# Machine-learning estimates for known or invented materials (not simulated directly)

According to ML-r2SCAN, ScZr3N5 in #2 has a predicted Eg of 1.07 eV.

At the ML-PBEsol level, Zn14InTm3O20 in #10 shows a shear modulus of 42.5 GPa.

At the ML-r²SCAN+rVV10 level, Ba3LaBi3 in #198 shows an effective mass of holes of 0.45 m_0.

At the ML-r2SCAN level, the ZrO2–crystalline HfVN2 interface, interfacial oxygen 4.5 nm⁻² (remark: a learned potential made the glass; this method failed a lab check) shows an EWF of 4.34 eV.